Neural-network predictions for possibly hypothetical materials (not first-principles results).

La2Mg5Ga3Ag2 (Cmmm), neutral Ag vacancy, Ag-rich by ML-DFT (r2SCAN) => formation enthalpy 1.04 eV
VZn3 (I4/mmm), neutral V vacancy, V-rich by ML-DFT (r2SCAN) => formation enthalpy 1.61 eV
PbZrO4 (P2/c), neutral O vacancy, O-rich by ML-DFT (r2SCAN) => formation enthalpy 2.26 eV
Cs20Pt2Cu8GeNb8MoTe40 (C2), neutral Cu vacancy, Cu-rich by ML-DFT (r2SCAN) => formation enthalpy 1.05 eV
Sr2Ac2RuHg2 (#12), neutral Ac vacancy (V(Ac)), Ac-rich by ML-DFT (r2SCAN) => formation enthalpy 2.29 eV
Ca5TeSe4 (#87), neutral Se vacancy (V(Se)), Se-rich by ML-DFT (r2SCAN) => formation enthalpy 5.13 eV
lithium indium diselenide (#9), neutral Se vacancy (V(Se)), Se-rich by ML-DFT (r2SCAN) => formation enthalpy 2.25 eV
Na3Sc3ZrSe8 (#166), neutral Zr vacancy (V(Zr)), Zr-rich by ML-r2SCAN+rVV10 => formation enthalpy 7.87 eV
RbTiVS4 (#8), neutral S vacancy (Vac(S)), S-rich by ML-DFT (r2SCAN) => formation enthalpy 2.26 eV
LiGa3P2Se2 (#115), neutral Li vacancy (V(Li)), Li-rich by ML-r2SCAN+rVV10 => formation enthalpy 2.59 eV
Mg2Ga (#6), neutral Mg vacancy (V(Mg)), Mg-rich by ML-DFT (r2SCAN) => formation enthalpy 0.49 eV
Tm3Cr2Al18 (#227), neutral Cr vacancy (V(Cr)), Cr-rich by ML-DFT (r2SCAN) => formation enthalpy 1.43 eV